Approximate values: calculated results with some random noise added.

Based on approximate r²SCAN with HSE06 band edges, the hole barrier for crystalline Ru3Os deposited on a-Al2O3 (remark: a learned potential made the glass; doubtful) is estimated at about 3.42 eV.
[approximate r²SCAN+rVV10 with HSE06 band edges] The conduction offset (film less substrate) for Cu2CdGeSe4(001) [I-42m] deposited on SnF4(001) [I4/mmm] is about 0.08 eV.
Our approximate DFT-HSE06 estimate of the binding energy (positive if they attract) (Fermi level at the valence band's top) for B on Si's site next to C on N's site in Si2N2O (Cmc21) (remark: B_Si–C_N(+2) has rearranged away from the named sites; the host may rearrange around B_Si–C_N(+2); B_Si–C_N can rearrange into a lower defect) is 2.51 eV.
Entry for an In2Se3-up/BiI3 van der Waals heterostructure: approximate r²SCAN+rVV10 with HSE06 band edges electron barrier from the lower sheet into the upper = -0.84 eV.
Estimated electron barrier for a-Dy0.8Si0.2O1.6 in contact with GaN (remark: a learned potential made the glass; this method failed a lab check: barrier for electrons; 4f levels left out) (approximate r²SCAN with hybrid band edges): about 2.3 eV.
The entry for N migration by the vacancy mechanism in ZnO (P63mc, wurtzite, on O's site, paired with a vacancy of O, charge +1) records the approximate DFT-HSE06 migration barrier (within the (0 0 1) plane) as 1.46 eV.
When Mo in Ti at 550 K is treated with approximate DFT-r2SCAN, the segregation energy at the deepest site is -0.75 eV.
Going by approximate DFT-HSE06, the binding energy (positive if they attract) (Al_Ga(0) + Zn_Ga(-1) → Al_Ga–Zn_Ga(-1)) for Al on Ga's site next to Zn on Ga's site in wurtzite GaN (P63mc) should be 0.0 eV.
Within the approximate HSE06+SOC approximation, the electron barrier from the first layer into the second for Ge/Si0.5625Ge0.3125Sn0.125 on Ge(001) takes the value about -0.40 eV.
For MoSTe on WSi2N4 (remark: this method failed a lab check: barrier for holes), the hole barrier from the lower sheet into the upper at the approximate r²SCAN+rVV10 with HSE06 band edges level of theory is -0.75 eV.
In the approximate DFT-HSE06 description of Te_Ge or Te_Si at the Si0.75Ge0.25/Si(001) interface (1.69×10¹⁴ per cm²) (remark: the alloy is an ordered stand-in), the segregation energy (from the interior of Si) is about -0.06 eV.
With exchange and correlation described by approximate DFT-r2SCAN, the binding energy (positive if they attract) (N_O(+1) + W_Hf(+2) → N_O–W_Hf(+3)) for N on O's site next to W on Hf's site in HfZrO4 (Pc, an ordered alloy) (remark: a level of N_O–W_Hf may be missing) is 0.65 eV.
At the approximate DFT-HSE06 level, the binding energy (positive if they attract) (C_i(0) + H_i(+1) → C_i–H_i(+1)) for H_i–C_i in 4H-carborundum is 2.8 eV.
System: Rh Σ3(112) with Cl_i at each of GB sites 1 and 3; functional: approximate DFT-r2SCAN; segregation energy per defect: about -2.0 eV.
Note that the approximate DFT-HSE06 transition level above valence band (-1/-2) for Au on Si's site next to interstitial Na in diamond cubic Si (Fd-3m) is 1.2 eV.
What does approximate DFT-r2SCAN give for the upper bound on the migration barrier (in all three dimensions) of diffusion of oxygen-site chlorine via oxygen vacancies in corundum aluminum(III) oxide (q=+1) (remark: At the highest saddle the closed shell isn't the lowest electronic state)? about 5.30 eV.
Approximate r²SCAN with hybrid band edges puts the electron barrier for a-Sn0.6Sr0.4O1.6 in contact with 4H-SiC (remark: a learned potential made the glass; this method failed a lab check: barrier for electrons) at -1.84 eV.
